# Values estimated by a neural network for real and hypothetical materials

With ML-HSE06 hybrid DFT, we obtain for interstitial Ge in Ca5Ge2N6 (space group C2/m) (remark: further charges may be stable) a (+/0) thermodynamic transition level above the valence band edge of 2.0 eV. With ML-r2SCAN meta-GGA, we obtain for amorphous silicon lanthanum oxynitride (Si0.68La0.32O1.227N0.409) (remark: a learned potential made the glass) a static dielectric constant of 12. With ML-r2SCAN meta-GGA, we obtain for LiNb6Cu2H9 (space group P-62m, #189) an estimated VBM–CBM gap of 0.0 eV. With ML-r2SCAN meta-GGA, we obtain for Y3Ag3Al8 (space group Immm) an estimated VBM–CBM gap of 0.0 eV. With ML-r2SCAN meta-GGA, we obtain for a neutral In vacancy in FePtInO5 (space group P21, #4) (In-rich) an E_f of 6.5 eV. With ML-HSE06 hybrid DFT, we obtain for Zn6Cu3O6(BO3)2 (space group Cmmm, #65) an estimated VBM–CBM gap of 3.1 eV. With ML-r²SCAN+rVV10, we obtain for Ru2Se2I3Br (space group P-4m2, #115) an estimated VBM–CBM gap of 0.6 eV. Calculations on Tl4Ca3F10 (space group I4/mmm) with ML-r2SCAN meta-GGA yield a me* of 0.7 m_e. Calculations on amorphous Te0.53As0.24Sb0.23 with an ML model of a learned potential yield a density of 5.8 g/cm³. With ML-r2SCAN meta-GGA, we obtain for caesium magnesium phosphate(1 1 0) (space group I-4, #82) a surface energy per unit area of 0.6 J/m^2. With ML-r2SCAN meta-GGA, we obtain for a NbNi3 contact on AlAs(001) a γ_int of 1.0 J/m^2. With ML-r2SCAN meta-GGA, we obtain for Hg3O2Cl2 (space group P21/c, #14) a me* of 0.22 m_e. With ML-r²SCAN+rVV10, we obtain for the (1-10) surface of C4H5IN4O2 (space group P-1) (from the bulk band edges) an ionisation energy of 6.0 eV. With ML-r2SCAN meta-GGA, we obtain for Ni3Os7 (space group C2/m, #12) an estimated VBM–CBM gap of 0.0 eV. Calculations on 2L-InCl3 (SG 12) with ML-r²SCAN+rVV10 (remark: this method failed a lab check) yield a reversible work of separation per unit interface area of 0.17 J/m^2. With ML-r2SCAN meta-GGA, we obtain for Hf2Zr9Zn8N2 (space group I-4) a bulk modulus K of 126 GPa. With ML-r²SCAN with HSE06 band edges, we obtain for Ir on O's site in In3AlO6 (space group R-3) (remark: further charges may be stable) a (0/−) thermodynamic transition level above the valence band edge of 2.9 eV. Calculations on the (11-1) surface of Ca12Y4Sc2Al27Fe9 (space group C2/m) with ML-r2SCAN meta-GGA yield a surface energy per unit area of 1.1 J/m^2. With ML-r2SCAN meta-GGA, we obtain for Rb8Ta6O19(0001) (space group R-3, #148) an ionisation energy of 5.1 eV. With ML-r²SCAN+rVV10, we obtain for P-3m1 Sb2Te(0001) on top of I-42d ZnGeP2(110) (remark: this method failed a lab check) a work of separation (WoS) of 0.5 J/m^2. With ML-r2SCAN meta-GGA, we obtain for amorphous Ca0.65Ti0.24W0.06Mg0.05 (remark: a learned potential made the glass) a density of 2.4 g/cm³. Calculations on interstitial As in Ga4As3P (space group P-43m, #215) (in the growth that favours it most) with ML-r²SCAN+rVV10 with HSE06 band edges (remark: further charges may be stable) yield a formation energy ΔEf with the Fermi level at the center of the bandgap of 3.7 eV. Calculations on NiV2S4(01-15) (space group R-3m, #166) with ML-r²SCAN+rVV10 yield a work function Φ of 5.3 eV. Calculations on amorphous Hf83Al13Si4 oxide with ML-r²SCAN+rVV10 (remark: a learned potential made the glass) yield a Young modulus of 150 GPa. With ML-r2SCAN meta-GGA, we obtain for Sn in dilute solid solution in bcc wolfram an E_sol relative to the pure solute element of 1.8 eV. Calculations on amorphous Si0.59Al0.34Ca0.07Ox with ML-r²SCAN+rVV10 (remark: a learned potential made the glass) yield an E_form of -3.1 eV per atom. Calculations on the (100) surface of Ge3Al4Si4 (space group Ibam) with ML-GGA-PBEsol yield a work function Φ of 4.7 eV. Calculations on ZnScGaO4 (space group R3m) with ML-HSE06 hybrid DFT yield an estimated VBM–CBM gap of 4.2 eV. With ML-GGA-PBEsol, we obtain for Y10Ni7Te9P3Pd6 (space group P2/m, #10) an E_f of -1.0 eV per atom. Calculations on NiAl(110) on LaGaO3(120) (orthorhombic perovskite structure) with ML-r²SCAN+rVV10 (remark: this method failed a lab check) yield an interfacial cleavage energy of 1.3 J/m^2. Calculations on amorphous Ir57Si43 oxynitride with 9% N with ML-r²SCAN+rVV10 (remark: a learned potential made the glass) yield an E_form of -2.0 eV per atom. Calculations on Ti21Ga7Mo5N32 (space group R-3m, #166) with ML-r2SCAN meta-GGA yield an E_f of -1.4 eV per atom.